At the ML-r2SCAN meta-GGA level, amorphous Ge71Sc29 oxynitride with 26% N (remark: a learned potential made the glass) shows a formation energy of -2.03 eV/atom. According to ML-r2SCAN+rVV10, K4Y4Ge4Te9Se3 in Imm2 has a mean electron effective mass of 0.29 m_e. At the ML-r2SCAN+rVV10 level, La15Sc5Sb12P8 in P321 shows an estimated band gap of 0.00 eV. According to ML-r2SCAN meta-GGA, Sr2In2O5 in Pbcm has an electronic permittivity by r2SCAN of 3.95.